Surrogate-model predictions for possibly hypothetical materials

ML-r²SCAN with HSE06 band edges run on NbNi3/CdSe (0001) Schottky contact (remark: this method failed a lab check) finished: n-type Schottky barrier = -0.34 eV
ML-r²SCAN with HSE06 band edges run on CoGa3/diamond (111) Schottky contact (remark: this method failed a lab check) finished: n-type Schottky barrier = 4.30 eV
ML-r²SCAN with HSE06 band edges run on Zr5Ge3 on AlSb(001) (remark: this method failed a lab check) finished: n-type Schottky barrier = 0.96 eV
ML-r²SCAN with HSE06 band edges run on YRh5/β-Ga2O3 (100) Schottky contact (remark: this method failed a lab check) finished: n-type Schottky barrier = 0.33 eV
ML-r²SCAN with HSE06 band edges run on Au2Pb/4H-SiC (0001) Schottky contact (remark: this method failed a lab check) finished: n-type Schottky barrier = 1.57 eV
ML-r²SCAN with HSE06 band edges run on NbO/SiGe (001) Schottky contact (remark: this method failed a lab check) finished: n-type Schottky barrier = 0.73 eV
ML-r²SCAN with HSE06 band edges run on NbAu2/SiGe (110) Schottky contact (remark: this method failed a lab check) finished: n-type Schottky barrier = 0.71 eV
ML-r²SCAN with HSE06 band edges run on ErGa3/Ge (111) Schottky contact (remark: this method failed a lab check; 4f levels left out) finished: n-type Schottky barrier = 0.42 eV
ML-r²SCAN with HSE06 band edges run on LaPb3/6H-SiC (0001) Schottky contact (remark: this method failed a lab check) finished: n-type Schottky barrier = 1.11 eV
ML-r²SCAN with HSE06 band edges run on Ni3Sn4 on c-BN(110) (remark: this method failed a lab check) finished: n-type Schottky barrier = 2.46 eV
ML-r²SCAN with HSE06 band edges run on LaS/6H-SiC (000-1) Schottky contact (remark: this method failed a lab check) finished: n-type Schottky barrier = 2.55 eV
ML-r²SCAN with HSE06 band edges run on Ti3Rh5/Ga2AsP (001) Schottky contact (remark: this method failed a lab check) finished: n-type Schottky barrier = 1.00 eV
ML-r²SCAN with HSE06 band edges run on Cr3Ga/CdZnTe2 (001) Schottky contact (remark: this method failed a lab check) finished: n-type Schottky barrier = 0.77 eV
ML-r²SCAN with HSE06 band edges run on Nb2Se3/Si (001) Schottky contact (remark: this method failed a lab check) finished: n-type Schottky barrier = 0.46 eV
ML-r²SCAN with HSE06 band edges run on TiCu/GaN (000-1) Schottky contact (remark: this method failed a lab check) finished: n-type Schottky barrier = 0.45 eV
ML-r²SCAN with HSE06 band edges run on Zr3Au/Si (111) Schottky contact (remark: this method failed a lab check) finished: n-type Schottky barrier = 0.27 eV
ML-r²SCAN with HSE06 band edges run on BaSi/GaN (000-1) Schottky contact (remark: this method failed a lab check) finished: n-type Schottky barrier = 1.29 eV
ML-r²SCAN with HSE06 band edges run on Ti3Sb/β-Ga2O3 (-201) Schottky contact (remark: this method failed a lab check) finished: n-type Schottky barrier = -0.36 eV
ML-r²SCAN with HSE06 band edges run on PdGa5/GaAs (001) Schottky contact (remark: this method failed a lab check) finished: n-type Schottky barrier = 0.73 eV
ML-r²SCAN with HSE06 band edges run on Gd3Si5/diamond (001) Schottky contact (remark: this method failed a lab check; 4f levels left out) finished: n-type Schottky barrier = 4.34 eV
ML-r²SCAN with HSE06 band edges run on Ni2In3/ZnO (0001) Schottky contact (remark: this method failed a lab check) finished: n-type Schottky barrier = -0.19 eV
ML-r²SCAN with HSE06 band edges run on PtSi/GaN (10-10) Schottky contact (remark: this method failed a lab check) finished: n-type Schottky barrier = 0.78 eV
ML-r²SCAN with HSE06 band edges run on ScP/c-BN (001) Schottky contact (remark: this method failed a lab check) finished: n-type Schottky barrier = 3.47 eV
ML-r²SCAN with HSE06 band edges run on LaRh2 on Si(001) (remark: this method failed a lab check) finished: n-type Schottky barrier = 0.50 eV